Estimated by a model fitted to DFT

| Formula | Functional | Remark | Work of separation [J/m²] |
|---|---|---|---|
| R-3m PdCoO2(0001) on Pm-3m FeCo(110) | ML-estimated r2SCAN+rVV10 | - | 4.78 |
| film of P4/mbm Mo3B2(201) on Fm-3m HoAs(100) | ML-estimated r2SCAN+rVV10 | - | 2.2 |
| film of P-6m2 WC(11-20) on I4/mcm W5Si3(101) | ML-estimated r2SCAN+rVV10 | - | 5.53 |
| film of Pm-3n Cr3Si(110) on P21/c LaTaO4(100) | ML-estimated r2SCAN+rVV10 | this method failed a lab check: work of separation | 1.87 |
| Pnma NiGe(001) on P63mc ZnO(10-10) | ML-estimated r2SCAN+rVV10 | this method failed a lab check: work of separation | 1.51 |
| film of Pm-3m LuPd(100) on Pm-3m NbO(110) | ML-estimated r2SCAN+rVV10 | - | 2.73 |
| film of P63/mmc C(0001) on P63mc CdSe(10-10) | ML-estimated r2SCAN+rVV10 | this method failed a lab check: work of separation | 0.24 |
| film of P63/mmc Ta2GaC(0001) on R3c BiFeO3(11-20) | ML-estimated r2SCAN+rVV10 | this method failed a lab check: work of separation | 3.98 |
| film of Cmcm YGe(111) on P63/mmc Hf(10-10) | ML-estimated r2SCAN+rVV10 | - | 2.71 |
| film of Pm-3m TmAu(110) on R-3m Pt2Te3(0001) | ML-estimated r2SCAN+rVV10 | - | 1.63 |
| film of P63/mcm Zr5Al3C(10-11) on Fm-3m La(111) | ML-estimated r2SCAN+rVV10 | - | 2.53 |
| F-43m CuCl(110) on Ama2 Sr2GeSe4(010) | ML-estimated r2SCAN+rVV10 | - | 0.55 |
| film of F-43m LuNiSb(110) on I-42d AgGaTe2(110) | ML-estimated r2SCAN+rVV10 | - | 1.74 |
| film of P213 RuSi(100) on I4/mmm Sr4P2O(001) | ML-estimated r2SCAN+rVV10 | - | 2.07 |
| CuPd(110) coating on SiO2(001) (α-cristobalite structure) | ML-estimated r2SCAN+rVV10 | this method failed a lab check: a work of adhesion's change between two substrates | 1.58 |
| Hf(0001) on ZrO2(001) (tetragonal zirconia structure) | ML-estimated r2SCAN+rVV10 | this method failed a lab check: a work of adhesion's change between two substrates | 2.6 |
| film of P3121 BeF2(10-10) on P63mc AlN(10-10) | ML-estimated r2SCAN+rVV10 | - | 2.26 |
| film of Fm-3m LaH2(111) on I4/m Nb5Se4(110) | ML-estimated r2SCAN+rVV10 | - | 1.33 |
| Fm-3m VN(100) on P63/mcm Y5Si3(10-10) | ML-estimated r2SCAN+rVV10 | - | 2.29 |
| F-43m ZnS(111)B on R-3m SnSb2Te4(0001) | ML-estimated r2SCAN+rVV10 | - | 0.34 |
| film of P-6m2 WC(10-11) on Fm-3m Rh(111) | ML-estimated r2SCAN+rVV10 | - | 5.01 |
| film of Fm-3m HfN(100) on Fm-3m Th(100) | ML-estimated r2SCAN+rVV10 | - | 2.15 |
| C2/m Ni3Sn4(100) on R-3m RbYS2(0001) | ML-estimated r2SCAN+rVV10 | this method failed a lab check: work of separation | 0.3 |
| Fm-3m TaC(100) on R-3m RbYS2(10-11) | ML-estimated r2SCAN+rVV10 | this method failed a lab check: work of separation | 0.42 |
| Ni(111) coating on TiO2-terminated SrTiO3(001) (cubic perovskite type) | ML-estimated r2SCAN+rVV10 | this method failed a lab check: a work of adhesion's change between two substrates | 1.55 |
| film of Fd-3m YRh2(110) on Fm-3m VH2(111) | ML-estimated r2SCAN+rVV10 | - | 2.82 |
| film of Immm Sr2PdO3(001) on Pnma YF3(101) | ML-estimated r2SCAN+rVV10 | - | 0.8 |
| Pm-3m ScAl3(100) on I-42m Cu2CdSnS4(001) | ML-estimated r2SCAN+rVV10 | this method failed a lab check: work of separation | 1.59 |
| Ce(001) coating on MoB(112) (α-MoB type) | ML-estimated r2SCAN+rVV10 | this method has passed no lab check, and failed one on pairs that react | 3.42 |
| film of P6/mmm BaAg5(10-10) on Pm-3m ZrRu(100) | ML-estimated r2SCAN+rVV10 | - | 2.7 |
| Pt(001) coating on MoB2(01−12) (rhombohedral MoB2 type) | ML-estimated r2SCAN+rVV10 | this method has passed no lab check, and failed one on pairs that react | 4.53 |
| AgMg(110) coating on Pd-terminated PdCoO2(0001) (delafossite type) | ML-estimated r2SCAN+rVV10 | this method has passed no lab check, and failed one on pairs that react | 3.82 |